Calculated results with some random noise added

Task: estimate the approximate hybrid DFT (HSE06) result for the (Sr_{Hf}–Nb_{Hf}) defect complex in monoclinic HfO2.
Answer: association energy (energy released on pairing) for Nb_{Hf} (q = +1) + Sr_{Hf} (q = -2) ⇌ (Nb_{Hf}–Sr_{Hf}) (q = -1) 0.64 eV